formula, space group, method, me* [mₑ]
tetragonal F₄Te, "P4₁, tetragonal", ML-r2SCAN+rVV10, 1.65
RaBaTi2O6, P4/mmm, "ML-HSE06 with spin-orbit coupling where it matters, over all directions", 0.71
monoclinic CuNaSe₂Sr, "C2/m, monoclinic", ML-DFT-r2SCAN, 0.213
RbPbBiF6, Cm, ML-DFT-r2SCAN, 1.14